crystal & space group & functional & hole mass (in the ab plane) [m_e] \\
\hline
Ca2SrH2O4 & P41212 & ML-r2SCAN+rVV10 & 5.3 \\
Ca3RaSe4 & I-4 & ML-r2SCAN+rVV10 & 1.73 \\
Tl2Sc2Cs2O7 & R-3m & ML-DFT (r2SCAN) & 1.87 \\
PbBa2Rb3F9 & P-3m1 & ML-DFT (r2SCAN) & 4.6 \\
Mg2Cd2SnGe3P8 & P3 & ML-r2SCAN+rVV10 & 0.65 \\
KBrF & I4/mmm & ML-r2SCAN+rVV10 & 3.5 \\
InFrH4 & I41/a & ML-DFT (r2SCAN) & 2.69 \\
Si6Ag2As2P2Se5 & R32 & ML-r2SCAN+rVV10 & 1.26 \\